(011) Ba2AsSb2 surface (#71)
functional: ML-r²SCAN+rVV10
vacuum work function: 3.20 eV

LuHf2N2 (R-3m), (10-11) surface
functional: ML-r2SCAN
vacuum work function: 3.39 eV

La4NiCu3 (I-42d), (101) surface
functional: ML-r²SCAN+rVV10
vacuum work function: 2.74 eV

(113) PtCu2Au5 surface (#123)
functional: ML-r2SCAN
vacuum work function: 5.11 eV

TaV3Ge4 (Pm), (011) surface
functional: ML-r2SCAN
vacuum work function: 4.51 eV

Ta2Cu3 (I4/mmm), (112) surface
functional: ML-r2SCAN
vacuum work function: 4.22 eV

Zn3Cu (P4/mmm), (311) surface
functional: ML-r2SCAN
vacuum work function: 4.35 eV

RhGaAg (Pmn21), (110) surface
functional: ML-r2SCAN
vacuum work function: 4.36 eV